# Learned estimates of DFT results for possibly hypothetical materials

Compound & Functional & Remark & Electron barrier from the first layer into the second [eV] \\
\hline
PbSnO$_3$–KNb$_{0.25}$Ta$_{0.75}$O$_3$ heterointerface grown on SrTiO$_3$(001) & an ML model of a dielectric-dependent hybrid + SOC & this method failed a lab check & -0.36 \\